{"compound": "Cu2MoN4", "space_group": "I-42m", "method": "ML-r2SCAN", "B0 [GPa]": 96}
{"compound": "WTeSe", "space_group": "P63mc", "system": "point defect Li_i", "method": "an ML model of the study of a defect (r2SCAN+rVV10, against HSE06's band edges)", "remark": "further charges may be stable", "defect formation energy (DFE) with EF at the center of the band gap, under defect-favoring growth conditions [eV]": 0.9}
{"compound": "interface between IrSn and AlAs(110)", "method": "ML-r2SCAN with HSE06 band edges", "remark": "this method failed a lab check", "barrier height ΦBn [eV]": 1.0}
{"compound": "C3H7ZnNO6", "space_group": "Pna21", "method": "ML-r2SCAN+rVV10", "hole effective mass [m_0]": 9}